Machine-learning estimates for real and hypothetical materials (not calculations).

Task: estimate the ML-r2SCAN+rVV10 result for C₁₄H₁₄CdTm₆O₃Mo₂ [C2/c, #15].
Answer: effective mass of holes 2.94 mₑ

Q: What does ML-r2SCAN with HSE06 band edges give for 6H-SiC(0001) covered by Sc₃Si₅ (remark: this method failed a lab check)?
A: The Ec − EF at the interface is 0.92 eV.

Task: estimate the ML-DFT (r2SCAN) result for a (0 1 1)-oriented surface of Na₂Gd₂HfSi₃O₁₂ [Ibca, #73].
Answer: γ_surf 1.30 J m⁻²

Q: What does ML-DFT (r2SCAN) give for a-CoFeB (atomic ratio Co:Fe:B = 57:12:31) (remark: a learned potential made the glass)?
A: The energy of formation ΔEf is -0.02 eV atom⁻¹.

Task: estimate the ML-r2SCAN on a learned potential's paths result for Cuᵢ diffusion in CaCu [Pm3̄m, #221] (path: the easiest).
Answer: migration energy 0.13 eV

Q: What does ML-DFT (r2SCAN) give for Be2SiON2 [C2]?
A: The CBM effective mass is 0.53 mₑ.

Q: What does ML-DFT (r2SCAN) give for τ-Ti₂Co₂₁B₆?
A: The average linear thermal expansion coefficient at 300 K is 10.5 ppm/K.

Q: What does ML-r2SCAN+rVV10 with HSE06 band edges give for monolayer WSSe (S side down) on Au(111) (remark: this method failed a lab check)?
A: The Ec − EF at the interface is 0.62 eV.

Q: What does ML-DFT-PBEsol give for Ba₂CuGa₇ [Cmmm, #65]?
A: The B0 is 54 GPa.

Q: What does ML-DFT (r2SCAN) give for Cu5AgMg2 [Amm2]?
A: The shear elastic modulus is 35.2 GPa.

Task: estimate the ML-HSE06 + SOC result for the ZnₓCd₁₋ₓTe (x = 0.3125)/In₀.₈₁₂₅Al₀.₁₈₇₅As₀.₇₅Sb₀.₂₅ heterojunction grown on Hg₀.₆₈₇₅Cd₀.₃₁₂₅Se(001) (remark: this method failed a lab check).
Answer: valence band discontinuity ΔEv (positive if higher in Zn₀.₃₁₂₅Cd₀.₆₈₇₅Te) -0.14 eV

Task: estimate the ML-r2SCAN with HSE06 band edges result for a chlorine dopant on an oxygen site in BaO [Fm3̄m, #225] (in the growth limit that most favours this defect) (remark: further charges may be stable).
Answer: formation energy for EF in the middle of the band gap -0.33 eV